Learned estimates of DFT results (not simulated directly)

Crystal, Space group, Functional, Absorptive part of the interband relative permittivity at 1 eV
Zn4As2P, "Fd-3m, #227", ML-r2SCAN, 12.6